# Predictions of a model fitted to DFT for known or invented materials (not calculations)

- Pm-3m NbO(100) on P42/mnm SnO2(100): ML-r²SCAN+rVV10 (remark: this method failed a lab check) work of separation 4.2 J/m²
- film of NiAl (110) on BaWO4 (001): ML-r²SCAN+rVV10 with HSE06 band edges electron barrier 1.8 eV
- Cs2SnCl6 (111) (Fm-3m)/InI (111) (Cmcm) junction: ML-r²SCAN+rVV10 with HSE06 band edges valence offset (film less substrate) -3.4 eV
- triclinic AlBPb2Te4 [P1, no. 1], Y_Pb defect: ML-HSE06 (remark: further charges may be stable) transition level above valence band (+1/0) 1.1 eV